# Output of a DFT surrogate (not first-principles results)

Mg6Ti5Ga2N6O10 [Fm-3m, cubic], temperature: 300 K; ML-r2SCAN meta-GGA; lattice contribution to thermal conductivity in the isotopically pure limit 9 W/(m·K)
Si2ZrO6 [P-31m, trigonal], temperature: 300; ML-r2SCAN meta-GGA; isotropic average of the lattice thermal conductivity tensor at 300 K without isotopic disorder (phonon Boltzmann equation, r2SCAN meta-GGA) 24 W/(m·K)
Li7P3S11 [P-1, triclinic], temperature: 300 K; ML-r2SCAN meta-GGA; lattice contribution to thermal conductivity in the isotopically pure limit 1.4 W/(m·K)
Ba2CdF6 [P-3m1, trigonal], temperature: 300 K; ML-r2SCAN meta-GGA; lattice contribution to thermal conductivity in the isotopically pure limit 1.5 W/(m·K)
LiMnO2 [C2/m, monoclinic], temperature: 300 K; ML-r²SCAN+U; lattice contribution to thermal conductivity in the isotopically pure limit 9 W/(m·K)
CaBr2 [P42/nmc], temperature: 300; ML-r²SCAN+rVV10; isotropic average of the lattice thermal conductivity tensor at 300 K without isotopic disorder (phonon Boltzmann equation, r2SCAN meta-GGA) 1.6 W/(m·K)
CsPr9Bi12AsAu11 [I-43d, cubic], temperature: 300 K; ML-r²SCAN+rVV10; lattice contribution to thermal conductivity in the isotopically pure limit 1.1 W/(m·K)
Sr2Ag6SnS6 [P1]; ML-r2SCAN meta-GGA; isotropic average of the lattice thermal conductivity tensor at 300 K without isotopic disorder (phonon Boltzmann equation, r2SCAN meta-GGA) 0.4 W/(m·K)
Nb3Pt2S6I12 [Ima2, orthorhombic], temperature: 300 K; ML-r²SCAN+rVV10; lattice contribution to thermal conductivity in the isotopically pure limit 0.6 W/(m·K)
Na5GeAs3 [P21/c, monoclinic], temperature: 300 K; ML-r²SCAN+rVV10; lattice contribution to thermal conductivity in the isotopically pure limit 0.8 W/(m·K)
Ga2Te2S [Cc, monoclinic]; ML-r2SCAN meta-GGA; isotropic average of the lattice thermal conductivity tensor at 300 K without isotopic disorder (phonon Boltzmann equation, r2SCAN meta-GGA) 3 W/(m·K)
Ca3BiSbSe2O14 [P-31c, trigonal], temperature: 300; ML-r2SCAN meta-GGA; isotropic average of the lattice thermal conductivity tensor at 300 K without isotopic disorder (phonon Boltzmann equation, r2SCAN meta-GGA) 4 W/(m·K)
Gd2GeO5 [Pnma, orthorhombic]; ML-r2SCAN meta-GGA; isotropic average of the lattice thermal conductivity tensor at 300 K without isotopic disorder (phonon Boltzmann equation, r2SCAN meta-GGA) 7 W/(m·K)
GaAlVF6 [P312, trigonal], temperature: 300 K; ML-r²SCAN+U; lattice contribution to thermal conductivity in the isotopically pure limit 1.4 W/(m·K)
C6H4F8N2P4 [P-1, triclinic], temperature: 300; ML-r2SCAN meta-GGA; isotropic average of the lattice thermal conductivity tensor at 300 K without isotopic disorder (phonon Boltzmann equation, r2SCAN meta-GGA) 1.8 W/(m·K)
MgCo3MnO8 [P-6, hexagonal], temperature: 300 K; ML-r²SCAN+U; lattice contribution to thermal conductivity in the isotopically pure limit 34 W/(m·K)